{"formula": "Zn3ScP3(10-11)", "sg": "P63/mmc", "xc": "ML-r2SCAN meta-GGA", "surface energy [J/m²]": 0.70}
{"formula": "elemental iron (Fe)", "sg": "Fm-3m", "case": "dilute solid solution of ruthenium", "xc": "ML-r2SCAN meta-GGA", "heat of solution from its element [eV]": 0.36}
{"formula": "In0.1875Ga0.8125As/Zn0.3125Cd0.6875Se on GaAs(001)", "xc": "ML-HSE06 + SOC", "remark": "this method failed a lab check", "electron barrier from the first layer into the second [eV]": -0.24}
{"formula": "ordered GeSe0.875S0.125(111)", "sg": "P-1", "case": "from the bulk band edges", "xc": "ML-r²SCAN+rVV10", "ionization potential [eV]": 5.19}